Rough figures, taken from calculations and perturbed at random.

The approximate r²SCAN functional places the migration barrier (in all three dimensions) for Ta migration by the interstitial mechanism in LaAlO3 (R-3c, rhombohedral, charge +5) (remark: In r2SCAN a form with the displaced host atom further from the guest, or the host further rearranged, lies up to 0.7 eV below the lowest compact form) at about 4.3 eV.
Approximate HSE06 | the vacancy-vacancy pair (V_{N}–V_{Al}) in AlN (remark: v_Al can rearrange into a lower defect) | binding energy (positive if they attract) (Fermi level at mid-gap) | about 3.49 eV
For Nb on BeTe(001) (remark: this method failed a lab check: a barrier's change between two contacts on one III–V crystal; this method failed a lab check: a barrier's change between two nitrides or other such compounds on Si or Ge), approximate r2SCAN with HSE06 band edges gives the electron barrier as 1.67 eV.
With the approximate HSE06 functional, the energy relative to the main interface site (in place of Ga, in the interior of GaAs) for manganese sitting on aluminum or gallium sites where the Al0.5Ga0.5As layer meets the underlying GaAs(001) (1.56×10¹⁴ cm⁻²) works out to 0.0 eV.
The solute-vacancy binding energy (positive if they attract) obtained with approximate r²SCAN for diffusion of silver-site platinum via silver vacancies in Ag is -0.02 eV.
Method: approximate r2SCAN (VASP, relaxed); property: shift of the electron barrier; structure: the phosphorus dopant occupying germanium site 4 in atomic plane 1, surrounded by 1 Ti, 1 Ge and 2 Si atoms, in sample 15 of the interface between Si0.5Ge0.5 and amorphous Ti0.50(Si,Ge)0.50; value: about -0.39 eV.
Within approximate r²SCAN, the segregation energy at the deepest site for the N impurity in Ti at T = 800 K comes to about 0.0 eV.
What does approximate HSE06 give for the transition level below conduction band (-1/-2) of the tantalum-scandium pair (Ta_{Hf}–Sc_{Hf}) in monoclinic HfO2 (P21/c)? -0.1 eV.
For the Si impurity in Ir at T = 550 K, the free energy of segregation to grain boundaries at the approximate r²SCAN level of theory is -1.15 eV.
For Fe migration by the interstitial mechanism in GaN (P63mc, wurtzite, charge +1, unpaired electrons: 3), approximate r²SCAN gives the upper bound on the migration barrier (in all three dimensions) as 1.1 eV.
Property: binding energy (positive if they attract) (Fermi level at mid-gap); system: the vacancy-oxygen pair (V_{B}–O_{N}) in h-BN (P63/mmc) (remark: v_B can rearrange into a lower defect); approximate HSE06 value: about 3.5 eV.
Going by approximate HSE06, the segregation energy (from the interior of Si0.25Ge0.75) for O as an interstitial at the interface of Ge on Si0.25Ge0.75(001) (1.59×10¹⁴ per cm²) (remark: the alloy is an ordered stand-in) should be 0.02 eV.
According to approximate HSE06, the partition energy (inside AlAs less inside GaAs) for Sn in place of Al or Ga at the interface of AlAs on GaAs(001) (1.56×10¹⁴ per cm²) equals about -0.08 eV.
Entry for interstitial phosphorus diffusion in β-Ga2O3 (charge state +3): approximate HSE06 migration barrier (along [0 1 0]) = about 2.07 eV.
For 1L-ZrSeS/1L-platinum diselenide, approximate r2SCAN+rVV10 with HSE06 band edges gives the electron barrier from the lower sheet into the upper as about -0.21 eV.
Approximate PBE0 puts the metastable transition level above valence band (0/-1) for F on O's site next to Si on Sc's site in cubic Sc2O3 (Ia-3) at about 5.73 eV.
